{"formula": "cubic double perovskite barium gadolinium niobate", "xc": "ML-DFT (r2SCAN)", "mh* [mₑ]": 2.1}
{"formula": "InSc3Cs2Se6", "sg": "C2/m", "case": "neutral Se vacancy (V_Se), Se-rich growth conditions", "xc": "ML-DFT (r2SCAN)", "formation energy E_f [eV]": 3.9}
{"formula": "C10H17I2N3", "sg": "R3", "xc": "ML-r2SCAN+rVV10", "E_f [eV per atom]": -0.1}
{"formula": "interface between Sb(0001) and FeB-structured ZrSi(210)", "xc": "ML-r2SCAN+rVV10", "remark": "this method failed a lab check", "ideal work of separation (W_sep) [J m⁻²]": 1.0}
{"formula": "cubic Li2Te(110) on top of tetragonal BiOI(001)", "xc": "ML-r2SCAN+rVV10", "remark": "this method failed a lab check", "separation work [J m⁻²]": 0.2}
{"formula": "orthorhombic Co2Si(101) on top of trigonal Sb2Te(0001)", "xc": "ML-r2SCAN+rVV10", "remark": "this method failed a lab check", "separation work [J m⁻²]": 2.1}
{"formula": "Hf0.41Sc0.35Nb0.24Ox glass", "xc": "ML-r2SCAN+rVV10", "remark": "a learned potential made the glass", "E [GPa]": 127}
{"formula": "Mg3Fe6O2N2S6F2", "sg": "P-1", "xc": "ML-hybrid DFT (HSE06)", "predicted band gap Eg [eV]": 1.5}
{"formula": "Y6AlFeC4", "sg": "P21/m", "case": "(011) surface", "xc": "ML-DFT (r2SCAN)", "surface energy γ [J m⁻²]": 1.3}
{"formula": "Cu3Os/a-ZrO2 gate stack", "xc": "ML-DFT (r2SCAN)", "remark": "a learned potential made the glass; this method failed a lab check", "effective gate work function φm,eff [eV]": 4.1}
{"formula": "AcHgTl", "sg": "P63mc", "xc": "ML-r2SCAN+rVV10", "E_f [eV per atom]": -0.6}
{"formula": "OsIrGeAs3", "sg": "Pm", "case": "(010) surface", "xc": "ML-r2SCAN+rVV10", "E_vac − E_VBM [eV]": 5.1}
{"formula": "Cs2RbCrO4", "sg": "C2", "xc": "ML-r2SCAN+U", "B0 [GPa]": 28}
{"formula": "Fd-3m MgAl2O4(100) on I-42m Zr3GeO8(001)", "xc": "ML-r2SCAN+rVV10 with HSE06 band edges", "valence band offset (MgAl2O4 relative to Zr3GeO8) [eV]": -0.3}
{"formula": "Zn12Ag5Zr2", "sg": "R-3m", "xc": "ML-DFT (r2SCAN)", "predicted band gap Eg [eV]": 0.0}
{"formula": "Hf0.43Nb0.26Ti0.19Al0.12Ox glass", "xc": "ML-r2SCAN with HSE06's shift", "remark": "a learned potential made the glass; this method failed a lab check", "predicted Tauc bandgap Eg [eV]": 4.3}
{"formula": "Pt2TiSb2", "sg": "R-3m", "xc": "ML-DFT (PBEsol)", "E_f [eV per atom]": -0.5}
{"formula": "Fe5Ni2Tl5O12", "sg": "C2", "case": "neutral O vacancy (V_O), O-rich growth conditions", "xc": "ML-r2SCAN+U", "formation energy E_f [eV]": 3.0}
{"formula": "Ti3Mg2Si", "sg": "R-3m", "xc": "ML-DFT (r2SCAN)", "modulus of elasticity in shear [GPa]": 55}
{"formula": "Li4Rb4P3H5S3O23", "sg": "R-3", "xc": "ML-hybrid DFT (HSE06)", "predicted band gap Eg [eV]": 7.4}
{"formula": "amorphous Al0.5Dy0.5O1.29N0.14 on InGaAs2", "xc": "ML-r2SCAN with hybrid band edges", "remark": "a learned potential made the glass; this method failed a lab check; 4f levels left out", "conduction band offset (Al0.5Dy0.5O1.29N0.14 relative to InGaAs2) [eV]": 2.8}
{"formula": "Tl5Te2Br", "sg": "I4/mcm", "xc": "ML-hybrid DFT (HSE06)", "predicted band gap Eg [eV]": 0.4}
{"formula": "La2Sn2O7", "sg": "P-1", "xc": "ML-hybrid DFT (HSE06)", "predicted band gap Eg [eV]": 3.8}
{"formula": "SrSO4", "sg": "Pnma", "case": "C on O's site", "xc": "ML-r2SCAN with HSE06 band edges", "remark": "further charges may be stable", "E(0/1-) - E_VBM [eV]": 4.5}